| Crystal | Functional | Remark | Threshold-voltage change (ΔV_TH) [V] |
|---|---|---|---|
| amorphous SiO2/HfO2 with an oxide layer of 75% Sc and 25% Eu | ML-r2SCAN meta-GGA | a learned potential made the glass; this method failed a lab check; the HfO2 is largely crystalline | -0.186 |
| a-SiO2/a-HfO2 interface with Ac–Ta oxide interlayer (cation ratio 50:50, total cation dose 3.6×10¹⁴ cm⁻²) | ML-r2SCAN meta-GGA | a learned potential made the glass; this method failed a lab check; the HfO2 is largely crystalline | -0.376 |